Estimates, from a fitted model

# ML-estimated characteristic Debye temperature [K]; ML-estimated indentation hardness [GPa]; ML-estimated volume per atom [Å³ per atom]; ML-estimated highest phonon frequency [meV]; ML-estimated room-temperature thermal conductivity [W/(m K)]
Mn₃Al₀.₇₅Ga₀.₂₅C is 472 7.9 11.70 81.5 5.5
Co3Ge2Te6 is 196 2.68 23.3 34.3 1.6
SiIrBa is 197 5.1 25.0 51.9 7.3
Na₂Mn₃As₃ is 256 2.58 20.5 30.8 4.2
Mg₂Pt₃ is 300 4.28 15.52 36.3 73
LaSbSSeO is 223 2.10 23.1 61.7 1.4
BaSnPt is 187 2.96 27.8 22.1 6.1
SrSi₃Mo [I4mm] is 442 8.8 18.30 54.7 4.4
La₀.₉₈Nd₀.₀₂B₆ is 735 24.1 10.27 146 100
Ce(MgSb₃)₄ is 218 2.14 27.6 28.4 2.6
CeCaNiO4 is 444 7.8 12.58 81.5 3.4
Bi4O3 is 170 1.84 20.6 48.8 5.3
Ca0.98Fe1.2Co2.8Sb12.08 is 284 4.76 22.5 32.2 1.6
BaAsRu is 216 3.87 25.1 32.0 6.3
K2TaNiAu4 is 148 2.47 22.1 30.3 12
Ti₄Ru₂O is 396 9.3 13.66 62.6 5.1
CeCo₄P₁₂ is 620 12.6 14.19 59.8 13
La3YSi11Co5 is 458 7.8 16.68 53.0 13
Cd2S3 is 231 1.88 22.4 47.5 1.9
SrSi₂Ir₂ is 329 8.6 17.48 50.7 32
Y₃Cr₂C₆ is 494 13.0 12.56 127 9
NbRuAs is 361 6.8 15.50 34.8 9
BaAl₁₂Pd₄ is 416 7.5 17.76 45.0 29
Mn₀.₆₄₅Fe₁.₅₀₅Rh₅B₂ is 352 7.0 12.05 63.5 6.9
N₂NiTm is 414 10.6 11.09 89.5 14
Sr2Mn4CrSb2P4 is 301 4.41 20.1 45.9 2.0
Cr₃Ga₅ is 335 4.26 14.56 32.8 3.5
MnRhSb₃ is 233 3.93 22.1 28.4 2.7
ZrTe0.3705Se0.0195As1.58 is 343 5.2 20.3 32.3 4.6
Sc₅Pt₃B is 276 7.4 17.65 62.4 3.2
Al₂AsS₅ is 288 1.63 22.8 63.9 2.1
Ce₀.₁Gd₀.₉ is 167 0.73 33.3 15.5 5.8